Estimates, from a fitted model

# ML-estimated compression modulus [gigapascals]; ML-estimated room-temperature thermal conductivity [W/m·K]; ML-estimated Young modulus [gigapascals]; ML-estimated melting point [kelvin]
Zn(PSe$_3$)$_2$ | 19, 1.92, 22.8, 730
Na3Hf4F19 | 41, 2.31, 56, 1100
Ir$_5$Ge$_2$ | 280, 4.24, 249, 1700
Rh3N | 260, 22.0, 266, 1600
YbSiPd | 110, 14.8, 111, 1600
GeCl3 | 9, 1.34, 12.4, 260
MgN | 110, 10.7, 189, 1600
In$_3$Ni | 77, 28.1, 94, 820
EuPd$_3$Ti$_{0.128}$Cd$_{0.192}$ | 120, 18.2, 110, 1500
Li$_2$Al$_3$H$_{11}$ | 15, 6.0, 30.2, 460
InCo(SO4)2 | 59, 2.90, 86, 1100
Fe0.83Mn0.17S | 70, 3.20, 80, 1400
Ru$_6$O | 300, 41.7, 369, 2100
Cu$_3$PtAu$_{18}$ | 170, 135, 91, 1200
Gd2GeTe5 | 44, 0.82, 55, 1300
Sm$_{1.95}$Bi$_{0.05}$Ir$_2$O$_7$ | 200, 3.40, 195, 1900
Ta$_{0.1}$BW$_{0.9}$ | 360, 35.9, 536, 3000
Ce$_{0.75}$La$_{0.25}$Os$_2$Al$_{9.74}$ | 120, 3.59, 178, 1700
Ta$_2$MnN | 270, 19.1, 308, 2200
SAuTe | 41, 1.40, 46.1, 850
As$_2$Mn$_3$S$_8$ (No. 164) | 36, 2.25, 49.2, 1000
Ge$_{0.1}$P$_{0.9}$Te | 30, 1.34, 41.7, 710
Sr2Mg4Pd3Ru | 62, 24.6, 70, 1100
ZrAl2O5 | 180, 7.1, 265, 2200
LuInB$_2$ | 130, 40.6, 183, 2000
Lu$_2$ZnSe$_4$ | 65, 2.14, 68, 1700
BrB6 | 130, 27.6, 287, 2100
RuS$_4$ | 38, 9.4, 71, 880
GdAs$_{12}$Ru$_4$ | 130, 3.54, 178, 1500
DyMgSb$_2$Pd$_2$ | 90, 2.08, 99, 1400
Na$_2$Si$_5$P$_2$O$_{14}$ | 57, 2.26, 84, 1100
Li4Ge4.98Si0.02O12 | 90, 5.8, 129, 1400